# Machine-learning estimates for materials that may not exist

tetragonal KMg2AlS4 (I-42m) (at 300 K) was studied in ML-r2SCAN meta-GGA, where its median group velocity of heat-carrying phonons equals 2.8 km/s. Within ML-r2SCAN meta-GGA, monoclinic BiHgO3 (P2_1/c) (at 300 K) is found to have a median group velocity of heat-carrying phonons of 1.5 km/s.